Surrogate-model predictions

{"compound": "HZO", "space_group": "Pc", "system": "defect pair of Ta at the Zr position and Ti at the Zr position, an ordered alloy", "method": "ML-predicted HSE06 hybrid DFT", "remark": "shallow levels aren't counted", "trap level Et − Ev (3-/4-) [eV]": 5.39}
{"compound": "4H-silicon carbide", "system": "defect pair of Bi at the Si position and Zr at the Si position", "method": "ML-predicted HSE06 hybrid DFT", "pairing energy (positive = bound) for EF = Ev + Eg/2 [eV]": 0.01}
{"compound": "β-Ga2O3", "space_group": "C2/m", "system": "Zr on Ga's site next to interstitial Co", "method": "ML-estimated HSE06 hybrid DFT", "remark": "shallow levels aren't counted", "trap depth Ec − Et (2+/0) [eV]": 0.02}
{"compound": "wurtzite beryllium oxide", "system": "diffusion of interstitial Ru, 4+ charge state", "method": "estimated r2SCAN meta-GGA", "migration barrier [eV]": 2.99}
{"compound": "sapphire (alumina)", "system": "defect pair of F at the O position and an interstitial vanadium atom", "method": "estimated HSE06 hybrid DFT", "pairing energy (positive = bound) for (F_O–vanadium_i)[0] formed from F_O[1+] + vanadium_i[1-] [eV]": 1.49}
{"compound": "zinc telluride", "system": "defect pair of As at the Te position and an interstitial N atom", "method": "ML-estimated HSE06 hybrid DFT", "pairing energy (positive = bound) for neutral defects [eV]": 1.04}
{"compound": "tetragonal germanium dioxide", "system": "defect pair of Al at the Ge position and Si at the Ge position", "method": "estimated HSE06 hybrid DFT", "remark": "shallow levels aren't counted", "trap depth Ec − Et (0/1-) [eV]": 3.36}
{"compound": "bulk 2H-molybdenum disulfide", "system": "diffusion of interstitial Sb, 1+ charge state", "method": "estimated r2SCAN meta-GGA", "migration barrier [eV]": 0.93}
{"compound": "zinc-blende InP", "space_group": "F-43m", "system": "Ga on P's site next to Hf on In's site", "method": "ML-HSE06 hybrid DFT", "pairing energy (positive = bound) for neutral defects [eV]": 1.14}
{"compound": "IGZO", "space_group": "P2/m", "system": "defect pair of Re at the Zn position and a vacancy on the Ga sublattice, an ordered alloy", "method": "estimated HSE06 hybrid DFT", "pairing energy (positive = bound) for neutral defects [eV]": 5.76}
{"compound": "magnesium oxide", "system": "defect pair of C at the Mg position and Cu at the Mg position", "method": "surrogate HSE06 hybrid DFT", "pairing energy (positive = bound) for n-type limit, EF = Ec [eV]": 0.59}
{"compound": "gallium arsenide", "system": "defect pair of Be at the Ga position and Te at the As position", "method": "ML-HSE06 hybrid DFT", "pairing energy (positive = bound) for EF = Ev + Eg/2 [eV]": 0.48}
{"compound": "orthorhombic disilicon dinitride oxide", "system": "diffusion of interstitial Re, neutral charge state", "method": "ML-predicted r2SCAN meta-GGA", "migration barrier [eV]": 0.93}
{"compound": "zinc oxide", "system": "defect pair of Nb at the Zn position and an interstitial N atom", "method": "ML-predicted HSE06 hybrid DFT", "pairing energy (positive = bound) for neutral defects [eV]": 2.18}
{"compound": "monoclinic hafnium oxide", "system": "defect pair of Y at the Hf position and an interstitial Cr atom", "method": "ML-predicted HSE06 hybrid DFT", "pairing energy (positive = bound) for (Y_Hf–Cr_i)[2-] formed from Y_Hf[1-] + Cr_i[1-] [eV]": -0.02}
{"compound": "LiTaO3", "space_group": "R3c", "system": "Sn migration by the interstitial mechanism, rhombohedral, charge 0", "method": "ML-predicted HSE06 hybrid DFT", "migration barrier [eV]": 0.76}